ML estimates for known or invented materials.

an ML model of a dielectric-dependent hybrid with spin–orbit coupling run on β-Al0.25In0.25Ga1.5O3–β-Ga0.75Al1.25O3 heterointerface on β-Ga2O3(010) (remark: this method failed a lab check) finished: conduction band offset ΔEc (positive if lower in β-Al0.25In0.25Ga1.5O3) = 1.3 eV
ML-r2SCAN run on ScZn2Sn (space group #123), (001) surface finished: work function Φ = 4.0 eV
ML-r2SCAN run on Ag4SiSe5 (space group I4/m), neutral Ag vacancy, Ag-rich finished: E_f = 0.5 eV
ML-r2SCAN run on RuSbO4 (space group #14), for T = 300 K finished: isotopically pure lattice thermal conductivity = 41 W m-1 K-1
ML-HSE06 run on Y4Sc2O9 (space group #148) finished: high-frequency dielectric constant = 3.7
ML-r2SCAN run on La2Sc2Pb4O11 (space group P1) finished: r2SCAN electronic dielectric constant = 5.7
ML-r2SCAN run on SrBeF4 (strontium tetrafluoroberyllate) (space group #63) finished: effective mass of electrons = 0.6 m₀
ML-r2SCAN run on TiTaSi2 (space group P21/m) finished: plasma energy ħω_p = 4.0 eV